ML-r²SCAN predicts that CsAg$_{5}$Se$_{3}$ (Pmma) has an estimated band gap of 0.23 eV.

ML-r²SCAN predicts that amorphous SiO$_{2}$/HfO$_{2}$ with a mixed-oxide dipole layer (75% Sc, 25% Li) (remark: a learned potential made the glass; this method failed a lab check; the HfO2 is largely crystalline) has a change in threshold voltage of -0.406 V.

ML-r²SCAN with HSE06 band edges gives N vacancy in Ba2PO3N (Pnma) (remark: further charges may be stable) a transition level ε(+1/0) measured from the VBM of 3.71 eV.

ML-HSE06 + spin-orbit coupling gives In0.5Al0.5As0.625Sb0.375/AlSb on InAs(001) (remark: this method failed a lab check) an E$_{v}$(In$_{0.5}$Al$_{0.5}$As$_{0.625}$Sb$_{0.375}$) - E$_{v}$(AlSb) of -0.14 eV.

ML-r²SCAN and r²SCAN+rVV10 gives CdSb$_{2}$N$_{4}$ (R$\bar{3}$m) a high-frequency dielectric constant ε$_{∞}$ of 7.34.

ML-r²SCAN gives Al$_{2}$N (I4$_{1}$/amd) an average linear thermal expansion coefficient at room temperature of 8.0 ppm/°C.

ML-r²SCAN gives Be$_{3}$As$_{2}$ (P$\bar{3}$m1) a Tr(κ$_{L}$)/3 of the isotopically pure material at room temperature (BTE, r2SCAN functional) of 10.7 W m⁻¹ K⁻¹.

ML-r²SCAN+rVV10, from the Fermi surface predicts that Ti$_{2}$MoSi (Ama2) has an average plasma frequency ω$_{p}$ of 3.18 eV.

ML-r²SCAN gives the (100) surface of Hg(NO3)2 (Ccce) (from the bulk band edges) an ionization energy of 8.00 eV.

ML-r²SCAN gives the CdTc–amorphous HfO$_{2}$ interface, interfacial oxygen 4.5 nm⁻² (remark: a learned potential made the glass) a work per unit area to separate the interface without relaxation of 2.39 J/m2.

an ML model of the study of a defect (r²SCAN, against HSE06's band edges) predicts that a N dopant on an O site in YSc$_{3}$O$_{6}$ (P2$_{1}$/m) (remark: further charges may be stable) has a defect formation energy (DFE) with E$_{F}$ at the center of the band gap, under defect-favoring growth conditions of 1.77 eV.

ML-r²SCAN+rVV10 with HSE06 band edges gives the Ag(111)/ML h-BN contact (remark: this method failed a lab check) an E$_{c}$ − E$_{F}$ at the interface of 2.67 eV.

ML-RPBE gives the (10$\bar{1}$19) face of NbPSe (R$\bar{3}$m) an E$_{ads}$ of OH (RPBE) of 0.11 eV.

ML-r²SCAN gives Ta$_{5}$Mo$_{4}$Ir (P4/mmm) a Drude plasma frequency of 5.07 eV.

ML-r²SCAN predicts that glassy Si–Ta–O–N (18.4 at.% Si, 16.3 at.% Ta, 41.2 at.% O and 24.2 at.% N) (remark: a learned potential made the glass) has an energy of formation (E$_{form}$) of -2.13 eV/atom.

ML-r²SCAN predicts that a neutral Li vacancy in Li3CdSbO5 (P-1) (Li-rich) has a defect formation enthalpy ΔH$_{f}$ of 4.67 eV.